The following values are all machine-learning estimates of the named functional's results, rather than calculations or measurements. Some random noise has been added.

For a complex of a single Si atom replacing In and H at a site normally held by As at nearest-neighbour separation in InGaAs2, we find the estimated HSE06 neutral-pair binding energy to be 0.3 eV.
Evaluating the binding energy (cost of moving the two defects far apart, all species neutral) for GeO2 (P42/mnm) with substitutional Bi on the Ge site sitting right next to substitutional Cu on the Ge site with estimated HSE06 gives 3.07 eV.
The estimated HSE06 prediction for the pair dissociation energy (energy needed to split the neutral pair into isolated neutral defects) of wurtzite BeO with a single Cl atom replacing O sitting right next to the W interstitial is about -1.34 eV.
In the estimated r2SCAN description of VC(001) (rock salt structure) coated with Au(001), with Mn at an areal density of 13.8 nm^-2 at the boundary (remark: not checked against measurements), the relaxed separation work (lower of the values for leaving the impurity on the film or on the substrate) is 2.83 J/m2.
As for the 1NN complex of substitutional F on the O site with the Mo interstitial in wurtzite BeO, the pairing energy (isolated neutral defects minus neutral pair, positive if bound) with estimated HSE06 comes out at -0.18 eV.
Within estimated r2SCAN+rVV10, the impurity-modified work of separation for Sb(0001) on C54-type TiSi2(111) with S at a dose of 9.8e14 cm^-2 trapped beneath the film (remark: this method has passed no lab check, and failed one on pairs that react) comes to 0.35 J/m2.
The estimated HSE06 result for the overall cluster binding energy (all species neutral, positive when more stable than the fully separated parts) of the vacancy-dopant cluster Sn2InV in germanium is about 2.2 eV.
We consider an extra N atom between lattice sites at the boundary between Si(001) and a film of amorphous Hf0.6Mg0.4O1.6 (remark: an idealized interface; a learned potential made the glass), for which the estimated r2SCAN interface segregation energy (referenced to the dopant inside the semiconductor, negative if the best interface site attracts it) is -1.42 eV.
